compound, space group, case, theory, remark, result
gallium, Fm-3m, dilute solid solution of rhodium, ML-r²SCAN, -, heat of solution from its element -1.31 eV
BaGeTiSe4, P21/m, "(101) surface, from the bulk band edges", ML-HSE, -, ionization energy 5.48 eV
ZrOs contact on Ge(111), -, -, ML-r2SCAN with HSE06 band edges, this method failed a lab check, electron barrier 0.41 eV
Au23Cu7Pd3Pt7Y, Amm2, (0 1 1) surface, ML-r²SCAN, -, work function 5.07 eV
Mn3O16P4Sb, Pm, -, ML-r2SCAN+U, -, hole mass 3.04 m_e
LiTe2Y, P2/m, "phosphorus on the tellurium site, optimal growth conditions for forming the defect", ML-r2SCAN with HSE06 band edges, further charges may be stable, formation energy with Fermi level in mid gap 0.80 eV
Cd0.625Mg0.375S0.4375Se0.5625/In0.8125Al0.1875As on InP(001), -, -, ML-HSE06 + SOC, this method failed a lab check, hole barrier from the first layer into the second -1.33 eV
Au4Cu5, I4/mmm, (1 1 4) surface, ML-r²SCAN, -, work function 4.93 eV
Zn(0001)/LaAlO3(10−14) interface, -, -, ML-r2SCAN+rVV10, this method failed a lab check, work of separation 0.77 J/m²
SnGe2Si, R3m, -, ML-r²SCAN, -, estimated band gap 0.39 eV
LaYO3/Ba0.5Sr0.5ZrO3 on BaHf0.5Ti0.5O3(001), -, -, an ML model of a dielectric-dependent hybrid + SOC, this method failed a lab check, electron barrier from the first layer into the second -1.76 eV
ThB, Cmcm, (111) surface, an ML model of the study of adsorption in HSE06+D4 (starting from r2SCAN's structures), -, adsorption energy of OH by HSE06+D4 -2.23 eV
B2Ir2Mg, I4/mmm, -, ML-r²SCAN, -, bulk modulus 209 GPa
Al2BMoO6, Pnma, -, ML-r2SCAN+U+rVV10, -, mean electron mass 4.4 m_e
Gd5Si3 on F-terminated diamond(111), -, -, ML-r2SCAN with HSE06 band edges, this method failed a lab check; 4f levels left out, electron barrier 0.48 eV
C5H4INO, Pna21, "I–H exchange defect, charge: 0", ML-r²SCAN, -, energy to exchange two nearby atoms 3.08 eV